Estimates, from a fitted model

Columns: ML-estimated maximum zone-centre phonon frequency [cm⁻¹]; ML-estimated polycrystalline bulk modulus [gigapascals]
Mn0.4Fe0.6CO3 is 1444, 110
AsK3Se4 is 292, 17
CsKN2Pt (P-3m1, #164) is 974, 32
C2Cr2Pt is 813, 240
CoAgC2 is 1236, 140
MnS6Sr2W is 440, 54
Ba0.99Zn0.01Cu2Te2 (I41/amd, #141) is 182, 46
Ca3Nd2Si2Te10 is 355, 35